Predictions of a model fitted to DFT for known or invented materials (not first-principles results).

According to ML-r²SCAN+U, Sc4Cr2P5O22 (space group P1) has an elastic shear modulus of 57 GPa.
According to ML-DFT-r2SCAN, Zr₄Al₃ (space group R3̄) has an elastic shear modulus of 55 GPa.
According to ML-r²SCAN+rVV10, BeAl₂Te₄ (space group Amm2) has an elastic shear modulus of 21 GPa.
At the ML-r²SCAN+rVV10 level, Mg6Sb2S3 (space group I-4m2) shows an elastic shear modulus of 20 GPa.